# Approximate values from a learned model for real and hypothetical materials

When 72.4SiO2-12.1Ta2O5-12.6SrO-2.9Bi2O3 glass (mol%) is calculated with ML-r2SCAN+rVV10 (remark: a learned potential made the glass), the density is 4.05 g/cm³.
When AlInN2(110) [wurtzite (10-10)]/CdCN2(11-20) is calculated with ML-r2SCAN+rVV10 with HSE06 band edges, the valence offset (film less substrate) is 0.12 eV.
When Se on As's site in FeAs4 in C2221 is calculated with ML-r2SCAN with HSE06 band edges (remark: further charges may be stable), the transition level above valence band (0/-1) is 1.37 eV.
We ran ML-r2SCAN, quasi-harmonic to first order on Mg3Pd2 in I4/mmm, no. 139 and found that its mean linear thermal expansion at 300 K by r2SCAN is 16.6 10⁻⁶/K.